Estimated by a model fitted to DFT

[estimated HSE] α-quartz SiO2 [P3221], Ge on Si's site next to interstitial C (remark: shallow levels aren't counted): (0/-1) acceptor level above the valence band = 5.28 eV
[ML-estimated HSE] monoclinic HfO2 [P21/c], Fe on Hf's site next to Se on O's site (remark: shallow levels aren't counted): (+5/+4) transition level above the valence band = 0.59 eV
[ML-HSE] rhombohedral LaAlO3 [R-3c], P on O's site next to Si on Al's site (remark: shallow levels aren't counted): (+2/0) transition level above the valence band = 2.2 eV
[ML-predicted HSE] c-BN, (Cr_i–Ga_B) defect complex (remark: shallow levels aren't counted): (+1/0) donor level above the valence band = 3.79 eV
[ML-predicted HSE] α-Al2O3, (Ta_Al–Ga_Al) defect complex (remark: shallow levels aren't counted): (-3/-4) transition level above the valence band = 8.09 eV
[estimated HSE] rock-salt MgO, (F_O–C_O) defect complex (remark: shallow levels aren't counted): (+1/0) donor level above the valence band = 2.98 eV
[surrogate HSE] cubic Sc2O3 [Ia-3], Zr on Sc's site next to interstitial K (remark: shallow levels aren't counted): (+2/0) transition level above the valence band = 4.82 eV
[ML-predicted HSE] α-quartz GeO2 [P3121], N on O's site next to interstitial Be (remark: shallow levels aren't counted): (+2/+1) double donor level above the valence band = 0.74 eV
[estimated HSE] wurtzite BeO, (Li_i–C_i) defect complex (remark: shallow levels aren't counted): (0/-1) acceptor level above the valence band = 5.36 eV
[ML-HSE] monoclinic ZrO2 [P2_1/c, no. 14], (Cl_O–Ag_Zr) defect complex (remark: shallow levels aren't counted): (+1/0) donor level above the valence band = 0.76 eV
[surrogate HSE] diamond (C), (Na_i–Be_C) defect complex (remark: shallow levels aren't counted): (0/-1) acceptor level above the valence band = 1.44 eV
[surrogate HSE] InGaZnO4 [P2/m], Na on Zn's site next to interstitial H, an ordered alloy (remark: shallow levels aren't counted): (+1/0) donor level above the valence band = 0.09 eV